Estimated by a model fitted to DFT

- α-quartz SiO₂, Al–Cd complex (Al_Si–Cd_Si): estimated HSE (remark: shallow levels aren't counted) (−1/−2) level relative to the valence band maximum 2.92 eV
- wurtzite AlN, Ta diffusing interstitially, q = +5: ML-estimated r²SCAN migration barrier 2.27 eV
- 3C-SiC, P–Ta complex (P_Si–Ta_C): estimated HSE (remark: shallow levels aren't counted) (+2/+1) level relative to the valence band maximum 1.97 eV
- bixbyite In₂O₃, Nb–Se complex (Nb_In–Se_O): ML-estimated HSE (remark: shallow levels aren't counted) (+4/+2) level relative to the valence band maximum 0.76 eV